{"compound": "ScRe2 on AlAs(110)", "method": "ML-r²SCAN with HSE06 band edges", "remark": "this method failed a lab check", "φ_Bn [eV]": 0.57}
{"compound": "BiNaKFr", "space_group": "P-3m1", "system": "Fr and Na on each other's sites, charge: 0", "method": "ML-r²SCAN+rVV10", "E_f (close antisite pair) [eV]": 0.54}
{"compound": "MgB2(0001)/MoSe2(0001) stack", "method": "ML-r²SCAN+rVV10 with HSE06 band edges", "remark": "this method failed a lab check", "φ_Bn [eV]": 0.67}
{"compound": "Mg-doped Ni at 450 K", "method": "ML-r2SCAN meta-GGA", "Gibbs energy of GB segregation [eV]": -0.59}